Surrogate-model predictions

formula & symmetry & case & method & remark & result \\
\hline
3C-SiC & - & +2 state of Cr_i & ML-predicted r2SCAN & - & kinetic barrier to long-range diffusion 3.14 eV \\
cubic Y2O3 & Ia-3 & nearest-neighbor pair of C replacing an Y atom and substitutional Ag on the Y sublattice & surrogate HSE06 & - & binding energy (positive if they attract) (Ag_Y(0) + C_Y(+1) → Ag_Y–C_Y(+1)) 1.38 eV \\
zinc-blende CdTe & F-43m & O occupying one Te site with Na occupying one Cd site as its nearest neighbour & ML-estimated HSE06 & - & binding energy of the complex formed via Na_Cd(-1) + O_Te(0) → Na_Cd–O_Te(-1) 0.67 eV \\
Al2O3 & R-3c & interstitial N diffusion, corundum, charge +1 & ML-predicted HSE06 & - & kinetic barrier to long-range diffusion 2.76 eV \\
HfZrO4 & Pc & La_Zr substitution beside a Ga atom occupying a Hf site, an ordered alloy & surrogate HSE06 & - & reaction energy gain for Ga_Hf(-1) + La_Zr(-1) → Ga_Hf–La_Zr(-2) 0.15 eV \\
monoclinic HfO2 & - & nearest-neighbour configuration of Nb substituting for Hf and one F atom in an interstitial position & surrogate HSE06 & - & binding energy evaluated at mid-gap 0.35 eV \\
ZrSiO4 & I41/amd & Fe substituting for Si and a single Sb atom replacing Zr on neighbouring sites & ML-estimated HSE06 & shallow levels aren't counted & +1/0 ionization level above the VBM 1.21 eV \\
ZnSe & F-43m & interstitial Mn [+1], zinc-blende & ML-predicted r2SCAN & - & energy barrier for diffusion (excluding formation) 0.45 eV \\
zinc-blende GaAs & F-43m & nearest-neighbour pair of the O_i defect and the Sn_Ga substitutional defect & ML-estimated HSE06 & - & pair binding energy at total charge +1 0 eV \\
beta-Ga2O3 & C2/m & nearest-neighbor pair of a Li atom occupying a Ga site and a K_Ga substitution & ML-HSE06 & - & pair binding energy (K_Ga(0) + Li_Ga(0) → K_Ga–Li_Ga(0)) 2.67 eV \\
3C-GaP & - & S atom occupying a P site next to W replacing a Ga atom & ML-estimated HSE06 & shallow levels aren't counted & +2/+1 level relative to the VBM 0.92 eV \\
Si3N4 & P63/m & +2 state of diffusing Bi interstitials, β-phase & estimated r2SCAN & - & migration barrier 0.34 eV \\
quartz (SiO2) & P3221 & K interstitial as a nearest neighbour of interstitial Li & surrogate HSE06 & - & binding energy (positive if they attract) (Fermi level at the valence band's top) -1.02 eV \\
SiGe & F-43m & interstitially diffusing Re with charge +1, ordered zinc-blende & ML-estimated r2SCAN & - & diffusion barrier 1.45 eV \\
2H-WS2 & P63/mmc & nearest-neighbor pair of Y substituting for W and Nb in place of one W atom & ML-estimated HSE06 & - & binding energy at E_F = mid-gap -0.55 eV \\
rutile TiO2 & - & Cu_i defect and substitutional Al on the Ti site on neighbouring sites & ML-predicted HSE06 & shallow levels aren't counted & transition level above valence band (+1/0) 1.84 eV \\
GaN & P63mc & substitutional Ni on the Ga sublattice diffusing with a Ga vacancy in the -4 charge state, wurtzite & estimated r2SCAN & - & migration barrier 2.02 eV \\
LaAlO3 & R-3c & vanadium migration by the interstitial mechanism, rhombohedral, charge +1 & surrogate HSE & - & migration barrier 1.6 eV \\
antiferrodistortive SrTiO3 & - & substitutional Ba on the Ti site paired with a single Fe atom replacing Ti at nearest-neighbour distance & estimated HSE06 & - & binding energy of the +1 complex 0.33 eV \\
wurtzite AlN & - & single In atom replacing Al and a single Zr atom replacing Al on neighbouring sites & surrogate HSE06 & - & energy lowering upon pairing, In_Al(0) + Zr_Al(-1) → In_Al–Zr_Al(-1) 0.28 eV \\
diamond cubic Si & Fd-3m & nearest-neighbour pair of interstitial Si and interstitial Fe & ML-estimated HSE06 & shallow levels aren't counted & transition level above valence band (0/-1) 1.1 eV \\
rock-salt MgO & - & P occupying one Mg site and a single C atom replacing O on neighbouring sites & ML-estimated HSE06 & - & binding energy for C_O(+2) + P_Mg(+3) → C_O–P_Mg(+5) 0.58 eV \\
m-ZrO2 & - & Nb atom occupying a Zr site next to interstitial Cl & surrogate HSE06 & - & defect-pair binding energy for Nb_Zr(-1) + Cl_i(-1) → Nb_Zr–Cl_i(-2) 0.23 eV \\
2H-MoS2 & P63/mmc & nearest-neighbour pair of one Cu atom in place of a host Mo atom and Mo occupying one S site & ML-estimated HSE06 & shallow levels aren't counted & transition level above valence band (+1/0) 0.07 eV \\